Estimates, from a fitted model

Columns: ML-estimated band gap energy [eV]; ML-estimated room-temperature thermal conductivity [W/(m K)]; ML-estimated shear modulus [GPa]; ML-estimated Debye temperature [K]
In2Se2S = 1.89 1.5 14.4 184
Li₂Ag₀.₄K₀.₆Br₃ = 4.75 0.52 9.2 186
SrLa₆Al₄S₁₆ = 2.87 1.1 33.5 313
IS₂ = 2.14 2.0 6.7 141
SbO₂F = 3.57 11 56 399
Gd₀.₆Sc₁.₄Se₃ = 1.10 1.3 34.1 267
Ce₀.₉₇Lu₀.₀₃O₂ = 3.21 10 83 451
V₀.₀₁Se₄Sb₀.₉₉Rh = 0.90 2.5 21.9 204
K₁.₂₅Bi₇.₂₅Pb₂.₈Sr₀.₇Se₁₅ = 0.52 0.58 19.2 169
LiScTe2 = 1.16 1.6 23.2 232
CsZn₂BCl₂O₃ = 6.34 2.0 12.9 218
Zn₁.₀₂Si₀.₄₁Tl₀.₅₁₅Ge₀.₅₇Ag₁.₅₄₅Se₄ = 1.77 0.33 17.1 190
TbHgCuSe₃ = 1.42 0.67 21.3 180
PbTe₀.₅₅O₀.₀₃₅Se₀.₃₁₅S₀.₁ = 0.36 0.9 23.7 166
KFe₀.₉Cr₀.₁S₂O₈ = 2.49 3.2 25.2 384
Cs₂Te₀.₉₄Se₀.₀₆I₆ = 1.48 0.45 6.2 104
CsPbBr₂.₆₉Cl₀.₃₁ = 2.39 0.26 7.5 122
BeIn₂Se₂S₂ (Cccm, No. 66) = 2.39 2.3 21.2 239
Ca₃V₁.₉₄P₀.₀₆O₈ = 3.63 3.1 38.2 464
SnTe₀.₈S₁.₂ = 1.11 2.0 16.0 183
Al3Mn2GdBi4O16 = 2.46 1.5 62 397
BaZnTeO = 2.64 1.8 24.0 212
La₂Ga₀.₃₁₃₅As₀.₀₁₆₅SbS₅ = 1.87 0.9 25.4 260
CoCu2GeSe4 = 1.31 2.7 25.7 255